Neural-network predictions for materials that may not exist (not first-principles results)

Crystal & Symmetry & Case & Functional & Remark & (0/−) charge transition level above the VBM [eV] \\
\hline
BeZn3Hg12S16 & P-1 & mercury vacancy (VHg) & ML-r2SCAN with HSE06 band edges & further charges may be stable & 0.51 \\
Al2Ge3O9 & P-1 & aluminum vacancy (VAl) & ML-HSE06 hybrid DFT & further charges may be stable & 1.43 \\
zinc carbodiimide (ZnCN2) & P6_3/mmc & sulfur-for-nitrogen substitution (SN) & ML-HSE06 hybrid DFT & further charges may be stable & 2.37 \\
YMg2BI4O15 & P-1 & interstitial O & ML-r2SCAN with HSE06 band edges & further charges may be stable & 2.31 \\
YAl3O6 & Ibam & O vacancy & ML-HSE06 hybrid DFT & further charges may be stable & 5.92 \\
K3BAs2 & C2/c & beryllium-for-boron substitution (BeB) & ML-HSE06 hybrid DFT & further charges may be stable & 0.76 \\
BaSiTe7Se14O45 & C2/c & fluorine-for-oxygen substitution (FO) & ML-r2SCAN with HSE06 band edges & further charges may be stable & 2.74 \\
Ag2AlFeS4 & I-4 & sulfur antisite on the iron site (SFe) & ML-r2SCAN with HSE06 band edges & further charges may be stable & 1.23 \\
Ba2SrO3 & Immm & germanium-for-oxygen substitution (GeO) & ML-r2SCAN with HSE06 band edges & further charges may be stable & 2.62 \\
Al2GaP3 & R3m & C on P's site & ML-r2SCAN+rVV10 with HSE06 band edges & further charges may be stable & 0.06 \\
Li2SrP2 & I4/mmm & strontium vacancy (VSr) & ML-r2SCAN with HSE06 band edges & further charges may be stable & 0.03 \\
GdIn3O6 & Pca2_1 & indium antisite on the gadolinium site (InGd) & ML-r2SCAN with HSE06 band edges & further charges may be stable & 3.48 \\
niobium trisulphide (NbS3) & P-1 & nitrogen-for-sulfur substitution (NS) & ML-r2SCAN+rVV10 with HSE06 band edges & further charges may be stable & 0.94 \\
Sc2(SeO3)2(SeO4) & P2_1/c & chlorine-for-oxygen substitution (ClO) & ML-r2SCAN with HSE06 band edges & further charges may be stable & 3.45 \\
GaVO4 & Cmcm & Ge on V's site & ML-HSE06 hybrid DFT & further charges may be stable & 1.30 \\
La2Ag2O2TeSe & P4mm & Zr on La's site & ML-r2SCAN with HSE06 band edges & further charges may be stable & 2.00 \\
C2H6NaO3PSe & P2_1/c & carbon vacancy (VC) & ML-r2SCAN+rVV10 with HSE06 band edges & further charges may be stable & 3.37 \\
NiSeS & P2_13 & sulfur vacancy (VS) & ML-HSE06 hybrid DFT & further charges may be stable & 1.16 \\
tungsten(IV) sulfide (WS2) & P6_3/mmc & tantalum-for-tungsten substitution (TaW) & ML-r2SCAN+rVV10 with HSE06 band edges & further charges may be stable & 0.09 \\
SiSeS & C2/m & N on S's site & ML-r2SCAN+rVV10 with HSE06 band edges & further charges may be stable & 1.20 \\
Na3AgO2 & Ibam & nitrogen-for-oxygen substitution (NO) & ML-HSE06 hybrid DFT & further charges may be stable & 1.58 \\
AgBiSe2 & R-3m & Sn on Bi's site & ML-r2SCAN with HSE06 band edges & further charges may be stable & 0.20 \\
AlF3 & Cmcm & Be on Al's site & ML-r2SCAN with HSE06 band edges & further charges may be stable & 3.83 \\
NiTiTe2 & Cmce & tellurium vacancy (VTe) & ML-HSE06 hybrid DFT & further charges may be stable & 0.31 \\
Li2MgBr4 & Cmmm & zinc-for-lithium substitution (ZnLi) & ML-HSE06 hybrid DFT & further charges may be stable & 4.39 \\
half-Heusler LiAlGe & - & boron-for-germanium substitution (BGe) & ML-HSE06 hybrid DFT & further charges may be stable & 0.00 \\
CdNi(CO3)2 & R-3 & Bi on Cd's site & ML-r2SCAN with HSE06 band edges & further charges may be stable & 4.24 \\
MgTe & P63/mmc & N on Te's site & ML-r2SCAN+rVV10 with HSE06 band edges & further charges may be stable & 0.13 \\
Ba3TiS5 & I4/mcm & chromium-for-titanium substitution (CrTi) & ML-HSE06 hybrid DFT & further charges may be stable & 0.98 \\
SrZnGa2S5 & P2_12_12_1 & zinc vacancy (VZn) & ML-r2SCAN with HSE06 band edges & further charges may be stable & 1.13 \\
Sr2AsScO6 & P21/c & Rh on Sc's site & ML-HSE06 hybrid DFT & further charges may be stable & 3.72 \\
Ba3HfF10 & Cmcm & sulfur-for-fluorine substitution (SF) & ML-r2SCAN with HSE06 band edges & further charges may be stable & 4.45 \\